{"compound": "hexagonal Ti4InC2S", "space_group": "P-6m2", "method": "ML-r²SCAN", "formation energy [eV per atom]": -1.1}
{"compound": "amorphous Zn62Ge21Pt17 oxide", "method": "ML-r2SCAN+rVV10", "remark": "a learned potential made the glass", "formation energy [eV/atom]": -1.7}
{"compound": "Sc(0001)–1L α-In2Se3 (octahedral In down) interface", "method": "ML-r2SCAN+rVV10 with HSE06 band edges", "remark": "this method failed a lab check", "electron barrier [eV]": 0.1}
{"compound": "HfSn/In2AsP(001) metal-semiconductor junction", "method": "ML-r2SCAN with HSE06 band edges", "remark": "this method failed a lab check", "electron barrier [eV]": -0.1}
{"compound": "TiSi/GaP(110) metal-semiconductor junction", "method": "ML-r²SCAN", "interface energy [J/m²]": 0.7}
{"compound": "tetragonal barium copper oxide (BaCu2O2)", "space_group": "I41/amd", "system": "O vacancy", "method": "ML-r2SCAN with HSE06 band edges", "remark": "further charges may be stable", "transition level above valence band (+1/0) [eV]": 0.8}
{"compound": "orthorhombic Mn(OH)Br", "space_group": "Pnma", "method": "ML-r2SCAN+U+rVV10", "bulk modulus [GPa]": 35}
{"compound": "LaH2/Si(111) metal-semiconductor junction", "method": "ML-r²SCAN", "interface energy [J/m²]": 0.0}
{"compound": "film of Ru3Sc on a-SiO2", "method": "ML-r²SCAN", "remark": "a learned potential made the glass; this method failed a lab check", "effective work function [eV]": 3.8}
{"compound": "monolayer MoS2 on Zn(0001)", "method": "ML-r2SCAN+rVV10 with HSE06 band edges", "remark": "this method failed a lab check", "electron barrier [eV]": 0.4}
{"compound": "NiAl(110) on LiGaO2(010) (β-NaFeO2 structure)", "method": "ML-r2SCAN+rVV10", "remark": "this method failed a lab check", "work of separation [J/m²]": 1.4}
{"compound": "CaHfO3/NaSbO3 heterojunction on CaZrO3(001)", "method": "an ML model of a dielectric-dependent hybrid+SOC", "remark": "this method failed a lab check", "electron barrier from the first layer into the second [eV]": -4.0}